## Hf2Cu2Zn (P4)
ML-r²SCAN results
unscreened plasma frequency: 3.02 eV

## RbDyS2(0001) [R-3m] covered by AlGaAs2(100) [P-4m2] [zincblende (110)]
ML-r2SCAN+rVV10 with HSE06 band edges results
remark: 4f levels left out
ΔEv (AlGaAs2 relative to RbDyS2): -1.02 eV